Calculated results with some random noise added

Crystal & Symmetry & Case & Theory & Binding energy of the complex (Sc$_\text{Hf}$[0] + H$_\text{i}$[+] → (Sc$_\text{Hf}$–H$_\text{i}$)[+], positive if bound) [eV] \\
\hline
monoclinic hafnium oxide & P2$_1$/c, #14 & substitutional scandium impurity at the hafnium site adjacent to an interstitial hydrogen atom & approximate hybrid DFT (HSE06) & 0.26 \\